{"formula": "Tm2HfNiN4", "sg": "Pmn2_1, #31", "case": "antisite hafnium on the thulium sublattice", "xc": "ML-DD-RSH-CAM", "remark": "further charges may be stable; 4f levels left out", "transition level below conduction band (+1/0) [eV]": 0.11}
{"formula": "Hf3TiO8", "sg": "P-1, #2", "case": "hydrogen interstitial defect", "xc": "ML-DD-RSH-CAM", "remark": "further charges may be stable", "transition level below conduction band (+1/0) [eV]": 1.39}
{"formula": "Al2SnO5", "sg": "Cmcm, #63", "case": "antisite tin on the aluminum sublattice", "xc": "ML-r2SCAN with HSE06 band edges", "remark": "further charges may be stable", "transition level below conduction band (+1/0) [eV]": 0.50}
{"formula": "NaCuTiSe3", "sg": "P2_1/m, #11", "case": "strontium at the sodium position", "xc": "ML-HSE06 hybrid DFT", "remark": "further charges may be stable", "transition level below conduction band (+1/0) [eV]": 0.09}
{"formula": "InAlSb2", "sg": "P-4m2, #115", "case": "tungsten at the aluminum position", "xc": "ML-r2SCAN+rVV10 with HSE06 band edges", "remark": "further charges may be stable", "transition level below conduction band (+1/0) [eV]": 0.80}
{"formula": "BeSnAs2", "sg": "I-42d, #122", "case": "carbon at the arsenic position", "xc": "ML-HSE06 hybrid DFT", "remark": "further charges may be stable", "transition level below conduction band (+1/0) [eV]": 1.62}
{"formula": "HgCd3Te4", "sg": "P-4m2", "case": "La on Hg's site", "xc": "ML-r2SCAN+rVV10 with HSE06 band edges", "remark": "further charges may be stable", "transition level below conduction band (+1/0) [eV]": 0.00}
{"formula": "MgHg3Se4", "sg": "P-43m", "case": "Pr on Hg's site", "xc": "ML-r2SCAN+rVV10 with HSE06 band edges", "remark": "further charges may be stable; 4f levels left out", "transition level below conduction band (+1/0) [eV]": 0.00}
{"formula": "triboron silicide (SiB3)", "sg": "Fmmm, #69", "case": "boron vacancy", "xc": "ML-DD-RSH-CAM", "remark": "further charges may be stable", "transition level below conduction band (+1/0) [eV]": 0.97}
{"formula": "magnesium selenide (MgSe)", "sg": "P6_3mc, #186", "case": "aluminum at the magnesium position", "xc": "ML-r2SCAN with HSE06 band edges", "remark": "further charges may be stable", "transition level below conduction band (+1/0) [eV]": 0.18}
{"formula": "strontium indium oxide (SrIn2O4)", "sg": "P2_1/m, #11", "case": "cerium at the indium position", "xc": "ML-HSE06 hybrid DFT", "remark": "further charges may be stable", "transition level below conduction band (+1/0) [eV]": 0.76}
{"formula": "As", "sg": "Fd-3m", "case": "interstitial Li", "xc": "ML-HSE06 hybrid DFT", "remark": "further charges may be stable", "transition level below conduction band (+1/0) [eV]": 0.00}
{"formula": "Se8H12I2O4", "sg": "P21/c", "case": "H vacancy", "xc": "ML-HSE06 hybrid DFT", "remark": "further charges may be stable", "transition level below conduction band (+1/0) [eV]": 1.68}
{"formula": "KTlF3", "sg": "P-1, #2", "case": "fluorine vacancy", "xc": "ML-DD-RSH-CAM", "remark": "further charges may be stable", "transition level below conduction band (+1/0) [eV]": 1.76}
{"formula": "stannic selenide (SnSe2)", "sg": "P-3m1, #164", "case": "antimony at the tin position", "xc": "ML-r2SCAN+rVV10 with HSE06 band edges", "remark": "further charges may be stable", "transition level below conduction band (+1/0) [eV]": 0.49}
{"formula": "lead metastannate (PbSnO3)", "sg": "I4/mcm, #140", "case": "sulfur at the oxygen position", "xc": "ML-r2SCAN with HSE06 band edges", "remark": "further charges may be stable", "transition level below conduction band (+1/0) [eV]": 2.08}